# Surrogate-model predictions for possibly hypothetical materials

With ML-r2SCAN+U, we obtain for As₃Co₃O₁₂Sr in Imma (at 300 K) a κ_lat without phonon-isotope scattering of 4.2 W/mK.